# Properties predicted by machine learning for possibly hypothetical materials (not calculations)

At the ML-r2SCAN+U+rVV10 level, Co(N2H5)2(SeY4)2 in P-1 shows a C33 of 149 GPa.
At the ML-r2SCAN level, Mo3PdTa4Cu24Se32 in I-42m shows a saturation magnetic polarisation Js of 0.01 T.
At the ML-r2SCAN level, AlGa2Pt4Sc in R-3m shows a C12 of 155 GPa.
At the ML-r2SCAN+rVV10 level, La5GeSb4 in I4/m shows a C66 of 29 GPa.
At the ML-r2SCAN level, SiPd2Ge2 in I4/mmm shows a C66 of 41 GPa.
At the ML-r2SCAN shifted to the HSE06 gap level, CdCa2As2 in Cmc21 shows a birefringence (λ = 589 nm) of 0.13.
According to ML-r2SCAN, Y3Sr3Ba4Ge8 in P-4m2 has a root-mean-square Fermi velocity of 2.1 ×10⁵ m/s.
According to ML-r2SCAN, SrCsP3O9 in P-1 (T/K = 300) has a LTC along the c-axis of 0.9 W/mK.